# Machine-learning estimates (not calculations)

formula & symmetry & system & functional & remark & (0/+) donor level above the valence band [eV] \\
\hline
perovskite CaSnO$_{3}$ & - & C incorporated on the O sublattice & ML-r2SCAN with HSE06 band edges & further charges may be stable & 3.15 \\
Mo2Se3S & P3m1 & interstitial H & ML-HSE06 & further charges may be stable & 1.06 \\
orthorhombic Ba$_{3}$Sc$_{2}$P$_{4}$ & Pnna, No. 52 & Sb incorporated on the Ba sublattice & ML-r2SCAN+rVV10 with HSE06 band edges & further charges may be stable & 1.12 \\
triclinic CuZn$_{3}$InS$_{5}$ & P1, No. 1 & Fe incorporated on the Zn sublattice & ML-r2SCAN with HSE06 band edges & further charges may be stable & 0.60 \\
rhombohedral Al$_{4}$Ga$_{6}$O$_{15}$ & R3, No. 146 & O self-interstitial & ML-HSE06 & further charges may be stable & 1.22 \\
BaAgSb & P63/mmc & O on Sb's site & ML-r2SCAN+rVV10 with HSE06 band edges & further charges may be stable & 0.06 \\
triclinic RbZn$_{2}$(HPO$_{4}$)(PO$_{4}$) & P$\bar{1}$, No. 2 & Ga incorporated on the Zn sublattice & ML-DD-RSH-CAM & further charges may be stable & 7.13 \\
tetragonal LaVO$_{4}$ & I4$_{1}$/amd, No. 141 & Li interstitial & ML-r2SCAN with HSE06 band edges & further charges may be stable & 3.79 \\
cubic BaLa$_{2}$O$_{4}$ & Fd$\bar{3}$m, No. 227 & Zr incorporated on the La sublattice & ML-r2SCAN with HSE06 band edges & further charges may be stable & 4.64 \\
cubic Li$_{2}$CaSi & P$\bar{4}$3m, No. 215 & Ca on the Li site & ML-r2SCAN with HSE06 band edges & further charges may be stable & 0.57 \\
topaz-type Al$_{2}$GeO$_{4}$F$_{2}$ & - & Br incorporated on the O sublattice & ML-HSE06 & further charges may be stable & 4.77 \\
rhombohedral CdLaSbTe & R3m, No. 160 & Si incorporated on the La sublattice & ML-DD-RSH-CAM & further charges may be stable & 0.69 \\